Predictions of a model fitted to DFT (not first-principles results).

[ML-r2SCAN meta-GGA] CuCrAsO6 (P42nm), (110) surface: surface energy = 0.79 J/m2
[ML-r2SCAN meta-GGA] hexagonal LaCo3B2 (P6/mmm, #191): shear modulus = 111 GPa
[ML-r2SCAN+rVV10] hexagonal SrIn2P2(10-10) deposited on tetragonal AlInAs2(100) [zincblende (110)] (remark: this method failed a lab check): work of separation = 0.69 J/m²
[ML-r2SCAN with hybrid band edges] Ta0.7Sn0.3O2.35/4H-SiC stack (remark: a learned potential made the glass; this method failed a lab check): electron barrier = 0.12 eV
[ML-r2SCAN+rVV10] Pt(001) on NbB(010) (CrB structure) (remark: this method failed a lab check): work of separation = 5.48 J/m²
[an ML model of a dielectric-dependent hybrid + SOC] SrZrO3–BiYO3 heterointerface on a (001) PrScO3 substrate (remark: this method failed a lab check): hole barrier from the first layer into the second = -1.59 eV
[ML-r2SCAN+rVV10] amorphous Nb0.44Si0.38P0.18Ox (remark: a learned potential made the glass): Young's modulus = 58 GPa
[ML-r2SCAN+rVV10] amorphous Cu–Al–C–N (38 at.% Cu, 16 at.% Al, 29 at.% C and 17 at.% N, mass density 2.620 g cm⁻³) (remark: a learned potential made the glass): formation energy = 0.01 eV/atom
[ML-r2SCAN+rVV10] rhombohedral Sc3As2PO12 (R-3, #148): estimated band gap = 4.66 eV
[ML-r2SCAN meta-GGA] MnRh2S4 (Fd-3m), at 300 K: isotopically pure lattice thermal conductivity = 25.2 W/(m K)
[an ML model of the study of adsorption in HSE06 (starting from r2SCAN+rVV10's structures)] orthorhombic K3NaDy4S8 (Fmm2, #42), (010) face: adsorption energy of H by HSE06 = 1.22 eV
[ML-r2SCAN+rVV10 with HSE06 band edges] monoclinic W2SeS3 (Pm, #6), substitutional Br on the S site (BrS) (remark: further charges may be stable): transition level above valence band (+1/0) = 1.19 eV
[an ML model of a dielectric-dependent hybrid + SOC] LaScO3–LaGaxSc1−xO3 (x = 0.5) heterointerface on a (001) BaSn0.5Ge0.5O3 substrate (remark: this method failed a lab check): hole barrier from the first layer into the second = -0.03 eV
[ML-r2SCAN+rVV10] BaF2(111)–RuAl(110) interface (remark: this method failed a lab check): work of separation = 0.56 J/m²
[ML-r2SCAN meta-GGA] HfIr4Al3 (P4/mmm), (001) surface: work function = 3.49 eV
[ML-r2SCAN meta-GGA] tetragonal Ba3In(ScO3)3 (I-4m2, #119), barium–indium anti-site defect pair, charge: 0: energy to exchange two nearby atoms = 2.69 eV
[ML-r2SCAN meta-GGA] monoclinic C2LuNiO6 (P21/c, #14): electronic permittivity = 3.50
[ML-RPBE] tetragonal BaSc2RuGe (P4/nmm, #129), (112) face: adsorption energy of O by RPBE = -2.60 eV
[ML-r2SCAN meta-GGA] amorphous La82Sc18 oxide (remark: a learned potential made the glass): static dielectric constant = 25.8
[ML-r2SCAN meta-GGA] tetragonal AlNi2Ru (P4/mmm, #123), (221) face: surface energy = 2.38 J/m2
[ML-r2SCAN+rVV10] amorphous Si-B-Ba-O-N (cation ratio Si:B:Ba = 79:11:10, N/(N+O) = 0.83) (remark: a learned potential made the glass): Young's modulus = 165 GPa
[ML-r2SCAN+rVV10] tetragonal BaGa2SnAs4 (I-42m, #121), (103) face: surface energy = 0.61 J/m2
[ML-r2SCAN meta-GGA] tetragonal Zr4Si5AgIr7 (P4mm, #99): shear modulus = 107 GPa
[ML-r2SCAN meta-GGA] monoclinic IrPtSn2 (Pc, #7), (001) face: work function = 4.48 eV